Calculated results with some random noise added

approximate HSE06 run on HfO2 (space group Pca21), H_i defect with Mg on the Hf sublattice as its nearest neighbour (remark: the host may rearrange around Mg_Hf–H_i(+2); a lower state of Mg_Hf–H_i(+2) may be missing; the host may rearrange around Mg_Hf(+1)) finished: binding energy (Fermi level at the host's own trapped hole's level) = 0.1 eV